SmAg4Cd2 (space group I4/mmm, No. 139) by ML-DFT-r2SCAN -> ε_2 at 0.5 eV excluding the intraband (Drude) term 66